# Values estimated by a neural network for materials that may not exist (not calculations)

ML-DFT (r2SCAN) gives rhenium in palladium at 850 K a grain boundary segregation free energy of -0.16 eV.
ML-DFT (r2SCAN) predicts that Ta2WMo (space group P4/mmm) has a bare plasma frequency ωpl of 7.68 eV.
ML-DFT (r2SCAN) gives Li2PbO3 (space group C2/c) an effective mass (holes) of 2.21 m₀.
ML-r2SCAN+rVV10 gives BiMoF9 (space group P-1) an effective mass (holes) of 4.2 m₀.
ML-r2SCAN+rVV10 predicts that orthorhombic IrKCl6 (space group Amm2) has a ΔHf of -1.00 eV per atom.
ML-r2SCAN+rVV10 gives Tm6Ag2Al (space group Immm) (remark: 4f levels left out) an estimated band gap Eg of 0.00 eV.
ML-DFT (r2SCAN) gives the (10-12) surface of C3N (space group P63/mmc) a surface energy γ of 0.80 J m-2.
ML-DFT (r2SCAN) predicts that orthorhombic Al22Ta5Sc5 (space group Cmme) has an estimated band gap Eg of 0.00 eV.
ML-DD-RSH-CAM with spin-orbit coupling predicts that cubic ZnY2Se4 (space group Fd-3m) has an estimated band gap Eg of 1.43 eV.
ML-r2SCAN, quasi-harmonic to first order gives triclinic Ag3AuIn2W6O24 (space group P-1) a r²SCAN orientation-averaged coefficient of linear thermal expansion at room temperature of 6.8 ×10⁻⁶ K⁻¹.
ML-r2SCAN+rVV10 gives C5H5Cd2Cl2NS (space group P21/c) a ΔHf of -0.31 eV per atom.
ML-hybrid DFT (HSE06) predicts that Pb2Sc4TiO12 (space group Cmc21) has an estimated band gap Eg of 3.03 eV.
ML-r2SCAN+rVV10 predicts that double-layer FeBr2 (remark: this method failed a lab check) has a reversible work of separation per unit interface area of 0.214 J m-2.
ML-DFT (r2SCAN) predicts that triclinic W2CuSmO8 (space group P-1) has a modulus of elasticity in shear of 43.4 GPa.
ML-DFT (r2SCAN) gives amorphous iron-calcium (61 at.% Fe and 39 at.% Ca) (remark: a learned potential made the glass; the modulus is about 15% above a fully relaxed glass's) a Young modulus of 41.9 GPa.
ML-DFT (r2SCAN) gives the (100) orthorhombic SnCuAs surface (space group Pnma) a surface energy γ of 0.41 J m-2.
ML-r2SCAN with HSE06 band edges predicts that the point defect V_Cd in triclinic CuCd2P2O8 (space group P-1) (remark: further charges may be stable) has an acceptor ionization energy (-1/0) of 1.09 eV.
ML-r2SCAN+rVV10 gives amorphous Sb77Zn9Sr9Al5 oxide (remark: a learned potential made the glass) a Young modulus of 81 GPa.
ML-DFT (r2SCAN) gives hexagonal SnRu2Sb (space group P-6m2) an estimated band gap Eg of 0.00 eV.
ML-r2SCAN with HSE06 band edges predicts that C on Sb's site in MgTa2Ir3Sb3 (space group Cc) (remark: further charges may be stable) has an acceptor ionization energy (-1/0) of 0.53 eV.
ML-DFT (PBEsol) predicts that Ca3MgZn11 (space group Immm) has a modulus of elasticity in shear of 25.4 GPa.
ML-DFT (r2SCAN) gives a dilute Ge solute in W (space group Im-3m) a ΔH_sol (elemental solute reference) of 1.20 eV.
ML-r2SCAN+rVV10 gives Fm-3m Mg2Ge(110) on I-42d AgAlTe2(101) (remark: this method failed a lab check) a work of separation (WoS) of 0.87 J m-2.
ML-r2SCAN+rVV10 gives ZrO2 (100) (Pca21) on top of Ga2O3 (01-12) (R-3c) (remark: this method failed a lab check) a work of separation (WoS) of 2.91 J m-2.